## Ba2CrAsO6 (C2/m), (11-2) surface
ML-r2SCAN+U results
ionization energy: 4.77 eV

## hexagonal WN (0001) on triclinic Ca$_2$V$_2$O$_7$ (001)
ML-r2SCAN+rVV10 results
remark: this method failed a lab check
work of separation: 2.40 J/m²